Properties predicted by machine learning for materials that may not exist:

Li2UN2 (space group P-3m1) | ML-r²SCAN | estimated band gap 0.00 eV
monoclinic Ba2ZnO3 (001) on cubic Mg2Ge (110) | ML-r2SCAN+rVV10 with HSE06 band edges | Ev(film) - Ev(substrate) -3.39 eV
BiF3 (space group P-3m1) | ML-r²SCAN | r2SCAN electronic dielectric constant 3.55
Au (111)/ThO2 (111) | ML-r2SCAN+rVV10 with HSE06 band edges | barrier height ΦBn 3.35 eV